Surrogate-model predictions

| compound | theory | remark | work of separation [J/m²] |
|---|---|---|---|
| Pnma CoB(110) on P-3m1 MgCl2(0001) | surrogate r2SCAN+rVV10 | this method failed a lab check: work of separation | 0.32 |
| cubic HfW2(111) deposited on hexagonal Ti(0001) | surrogate r2SCAN+rVV10 | - | 5.77 |
| hexagonal WC(11-20) deposited on orthorhombic TiSi(210) | surrogate r2SCAN+rVV10 | - | 4.03 |
| cubic Ti2C(111) deposited on cubic CaTe(100) | surrogate r2SCAN+rVV10 | this method failed a lab check: work of separation | 1.53 |
| hexagonal NbN(10-11) deposited on tetragonal AgGaS2(101) | surrogate r2SCAN+rVV10 | this method failed a lab check: work of separation | 2.38 |
| Be(0001) coating on C-terminated antiperovskite-type Ti3AlC(111) | surrogate r2SCAN+rVV10 | this method has passed no lab check, and failed one on pairs that react | 3.87 |
| A15 Nb3Au(100) deposited on rock-salt CdO(100) | surrogate r2SCAN+rVV10 | this method failed a lab check: work of separation | 2.68 |
| bcc V(100) deposited on trigonal Ge2As2Te5(0001) | surrogate r2SCAN+rVV10 | this method failed a lab check: work of separation | 2.56 |
| Ta(110) coating on orthorhombic perovskite-type LaInO3(100) | surrogate r2SCAN+rVV10 | this method failed a lab check: a work of adhesion's change between two substrates | 3.19 |
| B2 TiTc(111) deposited on CsCl-type ThTe(110) | surrogate r2SCAN+rVV10 | - | 3.2 |
| cubic CoSi2(110) deposited on anti-ThCr2Si2-type Gd2BiO2(103) | surrogate r2SCAN+rVV10 | - | 1.63 |
| P-421m BaTe3(101) on R-3m RbTmS2(10-14) | surrogate r2SCAN+rVV10 | - | 0.59 |